Machine-learning estimates (not calculations).

Task: estimate the ML-DFT (r2SCAN) result for the (0001) facet of Ti10C9Sb2 (R-3m).
Answer: work function Φ 4.8 eV

Q: What does ML-r²SCAN+rVV10 with HSE06 band edges give for Cu3Au(111) bonded to NaCl(001) (rock salt structure)?
A: The ΦBn is 3.2 eV.

Task: estimate the ML-DFT (r2SCAN) result for Mg3Si deposited on a-HfO2 (remark: a learned potential made the glass; this method failed a lab check).
Answer: EWF 3.2 eV

Task: estimate the ML-DFT (r2SCAN) result for the (0 1 2) facet of Ba2CuS3 (Pnma).
Answer: work function Φ 4.0 eV

Q: What does ML-hybrid DFT (HSE06) give for C7H6BNO3 (P2_1/c)?
A: The high-frequency dielectric constant is 2.8.

Task: estimate the ML-DFT (r2SCAN) result for Rb2LiAgF6 (Fm-3m).
Answer: hole effective mass mh* 6 m_0

Task: estimate the ML-r²SCAN+rVV10 result for AgNi2Sn3Bi4Se8 (P-3).
Answer: modulus of rigidity (G) 20 GPa

Q: What does ML-r²SCAN+U give for Sc2PbVO6 (R3)?
A: The modulus of rigidity (G) is 57 GPa.

Task: estimate the ML-hybrid DFT (HSE06) result for the O self-interstitial (O_i) in Sn3O4 (Fd-3m) (remark: further charges may be stable).
Answer: transition level ε(0/-) measured from the VBM 1.1 eV

Q: What does ML-DFT (r2SCAN) give for Rb2Cd2PoO6 (C2/m)?
A: The electron effective mass is 0.5 m_0.

Q: What does ML-r²SCAN+rVV10 give for CuAu(101) bonded to Pd2Si(10−11) (Fe2P structure) (remark: this method failed a lab check)?
A: The interfacial work of separation is 2.4 J m-2.

Q: What does ML-r²SCAN+rVV10 give for amorphous Zn0.8Hf0.2O0.61N0.39 (remark: a learned potential made the glass)?
A: The formation energy per atom is -1.5 eV atom⁻¹.

Task: estimate the ML-r²SCAN+rVV10 result for Zr2Sc3 (P-1).
Answer: predicted Eg 0.0 eV

Task: estimate the ML-DFT (r2SCAN) result for Zn2Mg2In (R-3m).
Answer: intraband plasma frequency 8.0 eV

Task: estimate the ML-HSE06 with spin–orbit coupling result for the GaAs/InGaP (In fraction 0.6875) heterojunction on a (110) Ge substrate (remark: this method failed a lab check).
Answer: Ec(In0.6875Ga0.3125P) - Ec(GaAs) 0.0 eV

Task: estimate the ML-r²SCAN with HSE06 band edges result for substitutional S on the Sb site (S_Sb) in Ti2Ni2GaSb (I-42d) (remark: further charges may be stable).
Answer: transition level ε(+/0) measured from the VBM 0.7 eV